# Machine-learning estimates

sodium thallium iron oxide Na2TlFeO4 (P2/m, no. 10) | ML-r2SCAN+U | magnon bandwidth 7.1 meV
CuSiNiO$_{5}$ (C2/c) | ML-r2SCAN + spin-orbit coupling | r2SCAN gap with the coupling 0.30 eV